Machine-learned estimates follow: all values approximate what the named method would give, and none is a calculation or measurement. Some random noise has been added.

The ML-r2SCAN result for the segregation energy (negative when the best interface site is more stable than a site inside the semiconductor) of B at a site normally held by Si at the junction of Bi and Si(001) (remark: an idealized interface) is about -0.2 eV.
For the nearest-neighbour configuration of Y on the Ge sublattice and substitutional S on the Si site in SiGe (F-43m) (remark: all defects neutral), the ML-HSE06 pairwise binding energy is about 2.7 eV.
The ML-r2SCAN segregation energy for one Bi atom in place of a host Si atom placed at the NbB2 (AlB2 type)-on-Si(110) interface (remark: an idealized interface) is about -1.30 eV.
The entry for the defect in germanium made by adding N at an interstitial site to a complex of one vacancy and four B on adjoining lattice sites records the ML-HSE06 trapping energy (energy released when the neutral cluster binds one more neutral interstitial) as about 4.43 eV.
